Estimated by a model fitted to DFT

Task: estimate the surrogate r²SCAN+rVV10 result for a film of lead(111) on zirconia(001) (baddeleyite structure) (remark: this method failed a lab check: a work of adhesion's change between two substrates).
Answer: work of interfacial separation per unit area 0.47 J m-2

Q: What does surrogate r²SCAN+rVV10 give for the cubic palladium(111)/orthorhombic tantalum monoboride (001) interface?
A: The interface separation energy is 4.8 J m-2.

Q: What does surrogate r²SCAN+rVV10 give for the monoclinic hafnium trisulfide (001)/orthorhombic indium phosphate (011) interface?
A: The interface separation energy is 0.24 J m-2.

Q: What does surrogate r²SCAN+rVV10 give for the cubic TbHg(100)/rhombohedral PdCoO₂(0001) interface?
A: The interface separation energy is 5.34 J m-2.

Task: estimate the surrogate r²SCAN+rVV10 result for the cubic LaRu₂(110)/trigonal tantalum hemicarbide (011̄1) interface.
Answer: interface separation energy 3.99 J m-2

Q: What does surrogate r²SCAN+rVV10 give for the orthorhombic SrSn(111)/tetragonal iridium oxide (100) interface?
A: The interface separation energy is 2.64 J m-2.

Task: estimate the surrogate r²SCAN+rVV10 result for the orthorhombic vanadium monoboride (010)/cubic ErMg(110) interface.
Answer: interface separation energy 3.5 J m-2

Q: What does surrogate r²SCAN+rVV10 give for the orthorhombic SrNbO₃(101)/tetragonal manganese aluminum (001) interface?
A: The interface separation energy is 3.07 J m-2.

Q: What does surrogate r²SCAN+rVV10 give for Pnma HfSi(210) on Fm-3m Au(111)?
A: The interface separation energy is 2.51 J m-2.

Task: estimate the surrogate r²SCAN+rVV10 result for the orthorhombic barium germanate (001)/orthorhombic LaOS(110) interface.
Answer: interface separation energy 0.93 J m-2

Q: What does surrogate r²SCAN+rVV10 give for the cubic PrPt₂(100)/cubic lithium hydride (100) interface (remark: this method failed a lab check: work of separation)?
A: The interface separation energy is 1.44 J m-2.

Task: estimate the surrogate r²SCAN+rVV10 result for Pm-3m ScPd3(110) on Fd-3m CoAl2O4(110) (remark: this method failed a lab check: work of separation).
Answer: interface separation energy 2.41 J m-2

Q: What does surrogate r²SCAN+rVV10 give for the tetragonal protactinium(101)/orthorhombic barium titanate (100) interface (remark: this method failed a lab check: work of separation)?
A: The interface separation energy is 2.95 J m-2.

Task: estimate the surrogate r²SCAN+rVV10 result for the cubic terbium monotelluride (100)/cubic lanthanum monosulfide (100) interface.
Answer: interface separation energy 1.23 J m-2

Task: estimate the surrogate r²SCAN+rVV10 result for the monoclinic indium tantalate (110)/orthorhombic sodium tetrafluoroaluminate (010) interface.
Answer: interface separation energy 0.96 J m-2

Task: estimate the surrogate r²SCAN+rVV10 result for the cubic Co₂MnGe(110)/hexagonal Nb₃S₄(101̄0) interface.
Answer: interface separation energy 1.98 J m-2

Task: estimate the surrogate r²SCAN+rVV10 result for P63/mmc Os(0001) on Cmc21 Mg2PN3(100) (remark: this method failed a lab check: work of separation).
Answer: interface separation energy 1.81 J m-2

Task: estimate the surrogate r²SCAN+rVV10 result for the tetragonal Ti₅Se₄(110)/orthorhombic Cu₃Sn(001) interface.
Answer: interface separation energy 1.05 J m-2

Task: estimate the surrogate r²SCAN+rVV10 result for the cubic potassium bromide (110)/cubic aluminum arsenide (110) interface.
Answer: interface separation energy 0.31 J m-2

Task: estimate the surrogate r²SCAN+rVV10 result for the cubic dysprosium dihydride (111)/hexagonal beryllium(0001) interface.
Answer: interface separation energy 2.11 J m-2

Task: estimate the surrogate r²SCAN+rVV10 result for the orthorhombic vanadium monoboride (010)/cubic hafnium nitride (100) interface.
Answer: interface separation energy 2.97 J m-2

Q: What does surrogate r²SCAN+rVV10 give for the hexagonal tantalum diboride (0001)/rhombohedral lithium tantalate (112̄0) interface (remark: this method failed a lab check: work of separation)?
A: The interface separation energy is 2.46 J m-2.

Q: What does surrogate r²SCAN+rVV10 give for Pnma Ru2Si(100) on I4/mcm CuAl2(110)?
A: The interface separation energy is 4.89 J m-2.

Q: What does surrogate r²SCAN+rVV10 give for the tetragonal MnGa(001)/cubic ceria(111) interface (remark: this method failed a lab check: work of separation)?
A: The interface separation energy is 2.25 J m-2.

Q: What does surrogate r²SCAN+rVV10 give for the hexagonal titanium(101̄0)/tetragonal tantalum dioxide (110) interface?
A: The interface separation energy is 4.28 J m-2.

Task: estimate the surrogate r²SCAN+rVV10 result for the hexagonal tungsten carbide (101̄0)/orthorhombic bismuth indate (010) interface (remark: this method failed a lab check: work of separation).
Answer: interface separation energy 1.72 J m-2

Q: What does surrogate r²SCAN+rVV10 give for the cubic lanthanum tristannide (100)/tetragonal CoPt(001) interface?
A: The interface separation energy is 3.24 J m-2.

Task: estimate the surrogate r²SCAN+rVV10 result for the orthorhombic V₃B₄(001)/tetragonal Nb₃B₂(100) interface.
Answer: interface separation energy 5.32 J m-2

Q: What does surrogate r²SCAN+rVV10 give for P-62m TaN(10-10) on P4/nmm BiOBr(001) (remark: this method failed a lab check: work of separation)?
A: The interface separation energy is 0.87 J m-2.

Q: What does surrogate r²SCAN+rVV10 give for the cubic Ti₃InN(100)/cubic potassium magnesium hydride (110) interface (remark: this method failed a lab check: work of separation)?
A: The interface separation energy is 1.12 J m-2.

Q: What does surrogate r²SCAN+rVV10 give for the hexagonal tantalum disulfide (0001)/hexagonal rhodium monotelluride (101̄0) interface?
A: The interface separation energy is 0.39 J m-2.

Q: What does surrogate r²SCAN+rVV10 give for the monoclinic hafnium trisulfide (001)/tetragonal AlInP₂(100) [zincblende (110)] interface?
A: The interface separation energy is 0.26 J m-2.